Ba2Pd4GaAs3 [#115] by ML-r²SCAN -> speed of sound (transverse waves) 1.98 km/s
La8Y6Ga3Co3Os2 [Amm2] by ML-r²SCAN -> speed of sound (transverse waves) 1.83 km/s
Mn4Mg [I4/mmm] by ML-r²SCAN -> speed of sound (transverse waves) 3.00 km/s
Na2MgHf2S6 [#12] by ML-r2SCAN+rVV10 -> speed of sound (transverse waves) 2.64 km/s
Li2CuGaF6 [#58] by ML-r²SCAN -> speed of sound (transverse waves) 2.59 km/s
MgNbCu3 [#11] by ML-r²SCAN -> speed of sound (transverse waves) 2.51 km/s
MoCu5 [Cmmm] by ML-r²SCAN -> speed of sound (transverse waves) 2.57 km/s
In5Ga5Co6Cu2Pt4 [Cmcm] by ML-r²SCAN -> speed of sound (transverse waves) 2.23 km/s
Lu3MgN [Pm-3m] by ML-r²SCAN -> speed of sound (transverse waves) 2.68 km/s
Sc3AgS [#63] by ML-r²SCAN -> speed of sound (transverse waves) 2.94 km/s
double perovskite Sr2SmSbO6 by ML-r²SCAN -> speed of sound (transverse waves) 3.40 km/s
RbAcHP3O10 [#11] by ML-r²SCAN -> speed of sound (transverse waves) 2.36 km/s